* amorphous Ta2O5-ZnO (46.2 mol% ZnO, balance Ta2O5): ML-r2SCAN+rVV10 (remark: a learned potential made the glass) average coordination number of the cations 5.32
* amorphous Nb0.9P0.1O2.5: ML-r2SCAN+rVV10 (remark: a learned potential made the glass) average coordination number of the cations 5.35
* amorphous Hf0.83Sr0.13Al0.04OxNy (N/(N+O) = 0.33): ML-r2SCAN+rVV10 (remark: a learned potential made the glass) average coordination number of the cations 5.96
* amorphous Hf74Si21Ni5 oxynitride with 43% N: ML-r2SCAN+rVV10 (remark: a learned potential made the glass) average coordination number of the cations 5.52
* amorphous SiO2-Al2O3-Y2O3 (29.7 mol% Al2O3 and 5.4 mol% Y2O3, balance SiO2): ML-r2SCAN+rVV10 (remark: a learned potential made the glass) average coordination number of the cations 4.35
* amorphous ZrO2-La2O3-Ta2O5 (19.5 mol% La2O3 and 14.8 mol% Ta2O5, balance ZrO2): ML-r2SCAN+rVV10 (remark: a learned potential made the glass) average coordination number of the cations 6.59
* amorphous Al0.75Sc0.25OxNy (N/(N+O) = 0.09): ML-r2SCAN+rVV10 (remark: a learned potential made the glass) average coordination number of the cations 4.78
* amorphous Si0.6Ge0.4O2: ML-r2SCAN+rVV10 (remark: a learned potential made the glass) average coordination number of the cations 4.01
* amorphous SiO2-Na2O-MgO (20.5 mol% Na2O and 15.7 mol% MgO, balance SiO2): ML-r2SCAN+rVV10 (remark: a learned potential made the glass) average coordination number of the cations 4.45
* amorphous Al66Sr21Ca13 oxynitride with 12% N: ML-r2SCAN+rVV10 (remark: a learned potential made the glass) average coordination number of the cations 4.89
* amorphous Si54La25Pt21 oxynitride with 24% N: ML-r2SCAN+rVV10 (remark: a learned potential made the glass) average coordination number of the cations 4.99
* amorphous In52Zn32Se16 oxide: ML-r2SCAN+rVV10 (remark: a learned potential made the glass) average coordination number of the cations 5.02
* amorphous Sc2O3-SiO2 (41.8 mol% Sc2O3, balance SiO2): ML-r2SCAN+rVV10 (remark: a learned potential made the glass) average coordination number of the cations 5.07
* amorphous In0.83Mg0.17O1.415: ML-r2SCAN+rVV10 (remark: a learned potential made the glass) average coordination number of the cations 5.46
* amorphous La0.52Al0.48OxNy (N/(N+O) = 0.35): ML-r2SCAN+rVV10 (remark: a learned potential made the glass) average coordination number of the cations 5.24
* amorphous Hf0.79La0.17Si0.04OxNy (N/(N+O) = 0.11): ML-r2SCAN+rVV10 (remark: a learned potential made the glass) average coordination number of the cations 6.28
* amorphous Hf0.75Ti0.13Si0.12O2: ML-r2SCAN+rVV10 (remark: a learned potential made the glass) average coordination number of the cations 6.00
* amorphous C46Al32Zr22 oxide: ML-r2SCAN+rVV10 (remark: a learned potential made the glass) average coordination number of the cations 4.44
* amorphous Ta86Mg14 oxide: ML-r2SCAN+rVV10 (remark: a learned potential made the glass) average coordination number of the cations 5.59
* amorphous Al0.63B0.29Ba0.08OxNy (N/(N+O) = 0.45): ML-r2SCAN+rVV10 (remark: a learned potential made the glass) average coordination number of the cations 4.16
* amorphous SiO2-TiO2-BaO (31 mol% TiO2 and 27 mol% BaO, balance SiO2): ML-r2SCAN+rVV10 (remark: a learned potential made the glass) average coordination number of the cations 5.42
* amorphous Ti0.79Ge0.21O2: ML-r2SCAN+rVV10 (remark: a learned potential made the glass) average coordination number of the cations 5.30
* amorphous TiO2-Ta2O5-Nb2O5 (18.9 mol% Ta2O5 and 16.2 mol% Nb2O5, balance TiO2): ML-r2SCAN+rVV10 (remark: a learned potential made the glass) average coordination number of the cations 5.60
* amorphous SiO2-TiO2-SrO-Al2O3 (21.9 mol% TiO2, 11.5 mol% SrO and 4.2 mol% Al2O3, balance SiO2): ML-r2SCAN+rVV10 (remark: a learned potential made the glass) average coordination number of the cations 4.53
* amorphous Sn84Ni10Zn6 oxide: ML-r2SCAN+rVV10 (remark: a learned potential made the glass) average coordination number of the cations 5.74
* amorphous Hf0.66Zr0.21Si0.13O2: ML-r2SCAN+rVV10 (remark: a learned potential made the glass) average coordination number of the cations 6.11
* amorphous PbO-Nb2O5 (26.6 mol% Nb2O5, balance PbO): ML-r2SCAN+rVV10 (remark: a learned potential made the glass) average coordination number of the cations 5.38
* amorphous Al64Si36 oxynitride with 37% N: ML-r2SCAN+rVV10 (remark: a learned potential made the glass) average coordination number of the cations 4.23
* amorphous Ti0.41Si0.37Al0.22OxNy (N/(N+O) = 0.67): ML-r2SCAN+rVV10 (remark: a learned potential made the glass) average coordination number of the cations 4.52
* amorphous In2O3-ZnO-ZrO2-Ga2O3 (22 mol% ZnO, 20.5 mol% ZrO2 and 10.2 mol% Ga2O3, balance In2O3): ML-r2SCAN+rVV10 (remark: a learned potential made the glass) average coordination number of the cations 5.39
* amorphous Al85Ba15 oxide: ML-r2SCAN+rVV10 (remark: a learned potential made the glass) average coordination number of the cations 4.89
* amorphous Si0.72Ta0.19Zr0.05Y0.04OxNy (N/(N+O) = 0.5): ML-r2SCAN+rVV10 (remark: a learned potential made the glass) average coordination number of the cations 4.42